Approximate values: calculated results with some random noise added.

The shift of the electron barrier obtained with approximate HSE06 + SOC for substitutional P on Ge site 2 of plane 2, with 4 Ge nearest neighbors, in sample 1 of an amorphous Ti0.50Ge0.50 contact to Ge is about -0.29 eV.
For Sn for Si in plane 1 (site 1, with 3 Ti, 2 Ge and 1 Si as neighbours) at a contact of amorphous Ti0.62(Si,Ge)0.38 on Si0.5Ge0.5, sample 3, we find the approximate r²SCAN (VASP, relaxed, force limit: 0.1, k points: 4, spin orbit: False) shift of the electron barrier to be -0.1 eV.
Next is In in a void of the film (site 2, with 1 Ti and 6 Si as neighbours) at a contact of amorphous Ti0.50Si0.50 on Si, sample 4, where approximate r²SCAN (VASP, relaxed, spin orbit: False) puts the shift of the electron barrier at 0.15 eV.
This section concerns substitutional Al on Si site 1 (3 Ti, 2 Ge and 1 Si neighbors) in plane 1 of the amorphous Ti0.62(Si,Ge)0.38/Si0.5Ge0.5 interface (sample 3), whose shift of the electron barrier in approximate HSE06 + SOC is about -0.1 eV.
Checked the approximate r²SCAN (Ansatz, unrelaxed) shift of the electron barrier for Se for Si in plane 2 (site 1, with 4 Si as neighbours) at a contact of amorphous Ti0.50Si0.50 on Si, sample 1 and got -0.28 eV.
The shift of the electron barrier that approximate r²SCAN (VASP, relaxed) assigns to substitutional In on Ge site 4, coordinated by 1 Ti, 1 Ge and 3 Si, in atomic layer 3 of the Si0.5Ge0.5/amorphous Ti0.33(Si,Ge)0.67 interface (sample 4) is 0.49 eV.
Note that the approximate HSE06 + SOC (Ansatz) shift of the electron barrier for As substituting for Ge in plane 1 (site 2, 2 Ge and 2 Si neighbors) at the a-Ti0.50(Si,Ge)0.50/Si0.5Ge0.5 interface, sample 7 is -0.54 eV.
Using approximate r²SCAN (VASP, relaxed), we find that the shift of the electron barrier for interstitial Se in the amorphous film of an a-Hf0.50Si0.50/Si contact (site 3, 2 Hf and 5 Si neighbors, sample 4) is -0.09 eV.
Modelling substitutional As on Si site 1 of plane 3, with 4 Si nearest neighbors, in sample 3 of an amorphous Ti0.33Si0.67 contact to Si with approximate r²SCAN (VASP, relaxed), one finds that the shift of the electron barrier is about -0.8 eV.
For substitutional B on Si site 4 of plane 3, with 4 Si nearest neighbors, in sample 4 of an amorphous Ti0.33Si0.67 contact to Si, approximate r²SCAN (Ansatz, unrelaxed) gives the shift of the electron barrier as 0.70 eV.
For P replacing Ge in atomic layer 1 at an amorphous Ti0.50(Si,Ge)0.50 contact to Si0.5Ge0.5 (wide sample 9, site 5, coordinated by 4 Ti and 2 Ge), the shift of the electron barrier expected from approximate r²SCAN (VASP, relaxed) is -0.1 eV.
The approximate HSE06 + SOC data give the shift of the electron barrier for Al for Ge in the film (site 13, with 8 Ti and 1 Si as neighbours) at a contact of amorphous Ti0.50(Si,Ge)0.50 on Si0.5Ge0.5, sample 3 as about -0.2 eV.
Based on approximate r²SCAN (VASP, relaxed), the shift of the electron barrier for the Si0.5Ge0.5/amorphous Ti0.50(Si,Ge)0.50 interface (sample 3) with P in place of Si at site 2 of layer 2 (neighboring atoms: 2 Ge and 2 Si) is estimated at about -0.03 eV.
The shift of the electron barrier that approximate HSE06 + SOC assigns to the Si0.5Ge0.5/amorphous Ti0.50(Si,Ge)0.50 interface (sample 4) with As in place of Si at site 1 of layer 5 (neighboring atoms: 1 Ge and 3 Si) is -0.75 eV.
Applied to the Si0.5Ge0.5/amorphous Ti0.33(Si,Ge)0.67 interface (sample 4) with Sb in place of Si at site 2 of layer 3 (neighboring atoms: 1 Ge and 3 Si), approximate HSE06 + SOC gives the shift of the electron barrier as -0.49 eV.
Approximate HSE06 + SOC predicts the shift of the electron barrier for Sb for Si in the film (site 1, with 4 Ti and 3 Ge as neighbours) at a contact of amorphous Ti0.62(Si,Ge)0.38 on Si0.5Ge0.5, sample 3 to be about 0.0 eV.
At the approximate r²SCAN (VASP, unrelaxed) level, the shift of the electron barrier for substitutional Se on Si site 1 of plane 1, with 4 Si nearest neighbors, in sample 20 of an amorphous Ti0.50Si0.50 contact to Si is about -0.57 eV.
Within the approximate HSE06 + SOC approximation, the shift of the electron barrier for P for Si in plane 4 (site 1, with 4 Si as neighbours) at a contact of amorphous Co0.50Si0.50 on Si, sample 2 takes the value about -1.0 eV.
